A fitted model's guesses for known or invented materials.

NaTl2InCl4 (P2/m)
functional: ML-r²SCAN+rVV10
electron effective mass: 0.4 electron masses

Ra2Ca3GeN4F2 (P-1)
functional: ML-r2SCAN meta-GGA
electron effective mass: 0.4 electron masses

KAcBe2H8 (P-3)
functional: ML-r2SCAN meta-GGA
electron effective mass: 1.3 electron masses

Ca2Ag2UO6 (C2/m)
functional: ML-r²SCAN+rVV10
electron effective mass: 25 electron masses

CaMg2P2 (P-3m1)
functional: ML-r²SCAN+rVV10, without spin-orbit coupling, over all directions
electron effective mass: 0.4 electron masses

NbTeCl3OF4 (Cm)
functional: ML-r²SCAN+rVV10
electron effective mass: 7 electron masses

C9H10Ta3O9Er (P-1)
functional: ML-r²SCAN+rVV10
electron effective mass: 6 electron masses

HfSn3O8 (Cmmm)
functional: ML-r2SCAN meta-GGA
electron effective mass: 0.3 electron masses

TlAtO3 (R3m)
functional: ML-r2SCAN meta-GGA
electron effective mass: 0.4 electron masses

hafnium oxynitrate (Cc)
functional: ML-r2SCAN meta-GGA
electron effective mass: 6 electron masses

ordered LaScGeTe2.5Se2.5 (Imm2)
functional: ML-r²SCAN+rVV10
electron effective mass: 0.5 electron masses

Ag2MgNi3O8 (P4332)
functional: ML-r²SCAN+U
electron effective mass: 1.3 electron masses